# Neural-network predictions (not simulated directly)

When orthorhombic PbGeTeSe in Pmn2₁, #31 is calculated with ML-HSE06+D3, the predicted band gap is 0.81 eV.
When triclinic YFr₂GaS₄ in P1, #1 is calculated with ML-DFT-HSE06, the predicted band gap is 3.71 eV.
When YS2 in P63mc is calculated with ML-DFT-HSE06, the predicted band gap is 1.84 eV.
When hexagonal CaNi₃O₆ in P6₃/m, #176 is calculated with ML-DFT-HSE06, the predicted band gap is 2.30 eV.
We ran ML-DFT-HSE06 on C5F5BO4 in C2/c and found that its predicted band gap is 5.14 eV.
We ran ML-DFT-HSE06 on KNaZrO3 in Cmcm and found that its predicted band gap is 5.39 eV.
We ran ML-DFT-HSE06 on triclinic NaP₄O₁₀ in P1̄, #2 and found that its predicted band gap is 6.54 eV.
When tetragonal Fr₂Rb₄Te₂S in I4/mmm, #139 is calculated with ML-DFT-HSE06, the predicted band gap is 2.38 eV.